Zr2Al3CoSi9Mo3 in Pm; ML-r²SCAN; width of the photon-energy range with hyperbolic dispersion: 0.00 eV
Mg2Pt3Al2 in R-3m; ML-r²SCAN; width of the photon-energy range with hyperbolic dispersion: 0.00 eV
TcY4 in P4_2/n; ML-r²SCAN; width of the photon-energy range with hyperbolic dispersion: 0.00 eV
Ba4SrO in Cmcm; ML-r²SCAN; width of the photon-energy range with hyperbolic dispersion: 0.00 eV
CaCu2Al in P312; ML-r²SCAN; width of the photon-energy range with hyperbolic dispersion: 0.00 eV
Ga6InAl in Pmm2; ML-r²SCAN; width of the photon-energy range with hyperbolic dispersion: 0.00 eV
Pt4Mg3Al in P4/mmm; ML-r²SCAN; width of the photon-energy range with hyperbolic dispersion: 0.00 eV
NiAg2Pd5 in I4/mmm; ML-r²SCAN; width of the photon-energy range with hyperbolic dispersion: 0.00 eV
La13CrTe4Se6O3 in Pmmn; ML-r2SCAN+rVV10; width of the photon-energy range with hyperbolic dispersion: 0.00 eV
ScPt5 in Cmcm; ML-r2SCAN+rVV10; width of the photon-energy range with hyperbolic dispersion: 0.00 eV
Co4ZnIn5 in P4/mmm; ML-r²SCAN; width of the photon-energy range with hyperbolic dispersion: 0.00 eV
ScPtAl3 in Pnma; ML-r²SCAN; width of the photon-energy range with hyperbolic dispersion: 0.00 eV
OYSc6 in P-6m2; ML-r²SCAN; width of the photon-energy range with hyperbolic dispersion: 0.00 eV
Sr2Pt3Ga in P6/mmm; ML-r²SCAN; width of the photon-energy range with hyperbolic dispersion: 0.00 eV
Ca9Bi4Pt12Au8 in Amm2; ML-r²SCAN; width of the photon-energy range with hyperbolic dispersion: 0.00 eV
CoPtGe in P4/nmm; ML-r²SCAN; width of the photon-energy range with hyperbolic dispersion: 0.00 eV
Mg3Ru2IrY3 in P-62m; ML-r²SCAN; width of the photon-energy range with hyperbolic dispersion: 0.00 eV
Sc8Ti5V5Cu2 in Cm; ML-r²SCAN; width of the photon-energy range with hyperbolic dispersion: 0.00 eV
Sc2Rh3Pt3 in Pmmm; ML-r²SCAN; width of the photon-energy range with hyperbolic dispersion: 0.00 eV
Pd8Al2In in Imm2; ML-r²SCAN; width of the photon-energy range with hyperbolic dispersion: 0.00 eV
HfIrAl2 in I4mm; ML-r²SCAN; width of the photon-energy range with hyperbolic dispersion: 0.00 eV
Hf3NiIr2 in P-1; ML-r²SCAN; width of the photon-energy range with hyperbolic dispersion: 0.00 eV
GdGaS in Pnma; ML-r²SCAN; width of the photon-energy range with hyperbolic dispersion: 0.01 eV
Y4Sb3S in Cmmm; ML-r2SCAN+rVV10; width of the photon-energy range with hyperbolic dispersion: 0.00 eV
ZrPd5Si in P4/mmm; ML-r²SCAN; width of the photon-energy range with hyperbolic dispersion: 0.00 eV
LaCuBi in P63/mmc; ML-r2SCAN+rVV10; width of the photon-energy range with hyperbolic dispersion: 0.00 eV
CaRu3Pb3Au7 in P2/m; ML-r²SCAN; width of the photon-energy range with hyperbolic dispersion: 0.00 eV
Zn5Ga2Sn5 in R-3m; ML-r²SCAN; width of the photon-energy range with hyperbolic dispersion: 0.00 eV
ZnFeIr2 in P4/mmm; ML-r²SCAN; width of the photon-energy range with hyperbolic dispersion: 0.00 eV
Sr3Zr9Al4C5N5 in Immm; ML-r²SCAN; width of the photon-energy range with hyperbolic dispersion: 0.05 eV
Mg2InSn in P4/mmm; ML-r²SCAN; width of the photon-energy range with hyperbolic dispersion: 0.00 eV
Au3Ge2Sb2 in P-1; ML-r²SCAN; width of the photon-energy range with hyperbolic dispersion: 0.00 eV